Values estimated by a neural network for possibly hypothetical materials (not simulated directly)

Calculations on Pd3As2Se6O2 (P-3m1) with ML-HSE06 hybrid DFT yield an optical permittivity ε_opt of 6.99.